ML estimates for materials that may not exist (not first-principles results):

Calculations on the (010) facet of monoclinic zinc titanium nitride (ZnTiN2) in Cm, no. 8 (from the bulk band edges) with ML-HSE06 yield an electron affinity of 2.5 eV.
Calculations on the (010) surface of Rb3LiP2O7 in C2221 (from the bulk band edges) with ML-HSE06 yield an electron affinity of -1.1 eV.
Calculations on the (21-31) facet of hexagonal Mo2SiO5 in P-62m, no. 189 (from the bulk band edges) with ML-HSE06 yield an electron affinity of 3.5 eV.
With ML-HSE06, we obtain for the (100) facet of monoclinic Bi3InW2O12 in C2/c, no. 15 (from the bulk band edges) an electron affinity of 3.3 eV.
With ML-HSE06, we obtain for the (100) surface of La6CrGe2Se14 in P1 (from the bulk band edges) an electron affinity of 3.3 eV.
With ML-r²SCAN+rVV10, we obtain for the (010) surface of HgZnO2 in Pmc21 (from the bulk band edges) an electron affinity of 5.5 eV.
Calculations on the (01-1) surface of Mn(O4H6N8)(N3)2 in P-1 (from the bulk band edges) with ML-r²SCAN+rVV10 yield an electron affinity of 3.9 eV.
Calculations on the (0001) facet of trigonal NiHfGaF6 in P312, no. 149 (from the bulk band edges) with ML-r²SCAN+U yield an electron affinity of 3.4 eV.
With ML-r²SCAN+rVV10, we obtain for the (100) facet of orthorhombic Sc3InTe6 in Cmc21, no. 36 (from the bulk band edges) an electron affinity of 4.5 eV.
With ML-HSE06, we obtain for the (1-10) surface of MgSc2NbO5N in P1 (from the bulk band edges) an electron affinity of 2.2 eV.
Calculations on the (131) facet of monoclinic ZnLaInS4 in C2/c, no. 15 (from the bulk band edges) with ML-r2SCAN yield an electron affinity of 4.2 eV.
With ML-r²SCAN+U, we obtain for the (10-2) facet of monoclinic ZnWF5 in C2/c, no. 15 (from the bulk band edges) an electron affinity of 3.7 eV.
Calculations on the (101) facet of orthorhombic HfSnS3 in Pnma, no. 62 (from the bulk band edges) with ML-r²SCAN+rVV10 yield an electron affinity of 3.9 eV.
With ML-HSE06, we obtain for the (01-2) facet of triclinic La3GaTe6 in P1, no. 1 (from the bulk band edges) an electron affinity of 3.8 eV.
With ML-HSE06, we obtain for the (112) facet of triclinic Ag2MgHg3Ga2Se8 in P1, no. 1 (from the bulk band edges) an electron affinity of 5.0 eV.
Calculations on the (10-14) facet of rhombohedral Sr3Nb2O8 in R3, no. 146 (from the bulk band edges) with ML-r2SCAN yield an electron affinity of 1.8 eV.